Estimates for ideal, clean interfaces

TiSe2 (0001) [P-3m1]/TiSi2 (001) [Fddd]; estimated r2SCAN+rVV10; work of separation: 1 J/m²